Estimated by a model fitted to DFT

| Formula | Symmetry | System | Method | Remark | (3-/-) charge transition level above the VBM [eV] |
|---|---|---|---|---|---|
| monoclinic HfO2 | P21/c | F on O's site next to interstitial Ni | estimated hybrid DFT (HSE06) | shallow levels aren't counted | 5.63 |